According to ML-r2SCAN, a dilute Cu solute in Nb (space group Im-3m) has a heat of solution with respect to the pure elemental solute of 0.46 eV. According to ML-r2SCAN+rVV10, Ga2SnSe4 (space group I4/m) (temperature: 300) has a Tr(κL)/3 of the isotopically pure material at room temperature (BTE, r2SCAN functional) of 1.50 W/(m K). According to ML-r2SCAN, amorphous Al52Si44Sc4 oxide (remark: a learned potential made the glass) has a form. energy of -3.04 eV/atom. At the ML-r2SCAN+rVV10 level, amorphous Ga54Al30Si16 oxide (remark: a learned potential made the glass) shows a mass density of 4.09 g/cm3. According to ML-r2SCAN, a (010)-oriented surface of ordered Cs₀.₇₅Na₀.₂₅Pb (space group Cmcm, No. 63) (from the bulk band edges) has an ionization potential of 2.08 eV. At the ML-r2SCAN+rVV10 with HSE06 band edges level, Cmc21 Ca3Ti2O7(100) on P41212 TeO2(110) shows a valence band offset of Ca₃Ti₂O₇ with respect to TeO₂ of -0.26 eV. According to ML-r2SCAN, a (102)-oriented surface of CuNiP₂O₇ (space group P1̄, No. 2) has an ionization potential of 7.03 eV. At the ML-r2SCAN level, ScAl₂ZnCu₄Pd₄ (space group P1̄, No. 2) shows a formation energy per atom of -0.50 eV/atom. According to ML-r2SCAN, Mo3Rh4 (space group Immm) has a Drude plasma energy ħΩ_p of 5.96 eV. According to ML-r2SCAN+rVV10, Au (110) on Mg₂Sn (110) (remark: this method failed a lab check) has an ideal work of separation (W_sep) of 2.11 J/m^2. According to ML-r2SCAN, the (100) surface of FePt2Sn2 (space group P21/m) has a surface energy γ of 0.98 J/m^2. According to ML-r2SCAN, Ta₅Ni₁₀B₉ (space group C2/c, No. 15) has a predicted VBM–CBM gap of 0.00 eV. According to ML-r2SCAN, the Si (100)/BaSi₆ interface, with Cl segregated at the interface has an interfacial energy per unit area (γ_int) of -0.26 J/m^2. At the ML-r2SCAN level, YNiRu₂Ga₄ (space group R3̄m, No. 166) shows a predicted VBM–CBM gap of 0.00 eV. According to ML-r2SCAN+rVV10, Al (110) on PdSb₂ (110) (remark: this method failed a lab check) has an ideal work of separation (W_sep) of 1.85 J/m^2. At the ML-r2SCAN+rVV10 level, Re₃Te₂S₄ (space group P2, No. 3) shows a G of 31.7 GPa. According to ML-r2SCAN with hybrid band edges, the interface between amorphous Si₀.₇Ta₀.₃O₂.₁₅ and InGaAs₂ (remark: a learned potential made the glass; this method failed a lab check) has a ΔEc (Si₀.₇Ta₀.₃O₂.₁₅ minus InGaAs₂) of 3.08 eV. At the ML-r2SCAN level, Sc₆Mn₃GaSi₁₁ (space group P4/mbm, No. 127) shows a Drude plasma energy ħΩ_p of 1.89 eV. At the ML-r2SCAN level, LiAgZnSiO₄ (space group I4̄, No. 82) shows a hole effective mass mp* of 3.3 m0. According to ML-r2SCAN, a dilute Zn dopant in Au (gold) (space group P6₃/mmc, No. 194) has a heat of solution with respect to the pure elemental solute of -0.50 eV. According to ML-r2SCAN, a (213)-oriented surface of PdGe₂ (space group I4/mcm, No. 140) has a vacuum work function of 4.54 eV. At the ML-r2SCAN+rVV10 level, R-3m NaInS2(10-14) on Cmcm La3TaO7(100), fit 3 (remark: this method failed a lab check) shows an ideal work of separation (W_sep) of 0.93 J/m^2. According to ML-r2SCAN, HgCdTe2 (space group P2/m) has a static k value of 15.9. At the ML-r2SCAN level, Cu3NiPt3Si2 (space group P-62m) shows a bulk modulus B of 205 GPa.